Ga₈Mo₁₁ReN₂₄ (Pmm2, No. 25); ML-DFT (r2SCAN); shear modulus: 160 GPa
Nb48Al2Ge15Pt15 (P-31m); ML-DFT (r2SCAN); shear modulus: 93 GPa